Surrogate-model predictions

| crystal | method | work of interfacial separation [J/m2] |
|---|---|---|
| ThCu2P2(0001)/Cs2S3(110) | ML-estimated r2SCAN+rVV10 | 0.5 |